LaTa3O9 in Pnma, W_Ta center | ML-r²SCAN with HSE06 band edges (remark: further charges may be stable) | donor level (+/0) above E_v 3.15 eV
BiI3 in P-31m, Cu_i center | ML-r²SCAN+rVV10 with HSE06 band edges (remark: further charges may be stable) | donor level (+/0) above E_v 2.32 eV
Te2SO4F6 in P212121, Vac_F center | ML-r²SCAN with HSE06 band edges (remark: further charges may be stable) | donor level (+/0) above E_v 2.88 eV
ScAl3F12 in R-3c, F on Al's site | ML-DD-RSH-CAM (remark: further charges may be stable) | donor level (+/0) above E_v 3.96 eV
C2H5NaO6P2Zn in P21/c, Bi on O's site | ML-HSE06 (remark: further charges may be stable) | donor level (+/0) above E_v 2.74 eV
fergusonite TbTaO4, W_Ta center | ML-HSE06 (remark: further charges may be stable; 4f levels left out) | donor level (+/0) above E_v 3.80 eV
Cd4Te3Se in Pmm2, Cd_Te center | ML-HSE06 (remark: further charges may be stable) | donor level (+/0) above E_v 0.99 eV
SbAsO3 in P21/c, C_O center | ML-HSE06 (remark: further charges may be stable) | donor level (+/0) above E_v 1.74 eV
Li2AgF3 in Pa-3, W_Ag center | ML-HSE06 (remark: further charges may be stable) | donor level (+/0) above E_v 3.05 eV
BaSrZn2O2Se2 in P3m1, Al_Zn center | ML-r²SCAN with HSE06 band edges (remark: further charges may be stable) | donor level (+/0) above E_v 3.09 eV
Mg3WN4 in Pmn21, Li on Mg's site | ML-HSE06 (remark: further charges may be stable) | donor level (+/0) above E_v 0.22 eV
PaSbO5 in C2/c, Pa_i center | ML-r²SCAN with HSE06 band edges (remark: further charges may be stable) | donor level (+/0) above E_v 3.66 eV
BaHfN2 in P4/nmm, Nb_Hf center | ML-r²SCAN with HSE06 band edges (remark: further charges may be stable) | donor level (+/0) above E_v 2.16 eV
HfSiO4 in I41/amd, H on O's site | ML-HSE06 (remark: further charges may be stable) | donor level (+/0) above E_v 5.06 eV
Ca2NiWO6 in Cmc21, La_Ca center | ML-r²SCAN with HSE06 band edges (remark: further charges may be stable) | donor level (+/0) above E_v 3.38 eV
GaPO4 in P3121, Pd on O's site | ML-r²SCAN with HSE06 band edges (remark: further charges may be stable) | donor level (+/0) above E_v 2.79 eV